Rough figures, taken from calculations and perturbed at random

compound & case & functional & binding energy (positive if they attract) (N_O(-1) + Sr_Hf(-2) → N_O–Sr_Hf(-3)) [eV] \\
\hline
baddeleyite-type hafnium(IV) oxide & complex of Hf-site Sr and O-site N & approximate DFT-HSE06 & -0.79 \\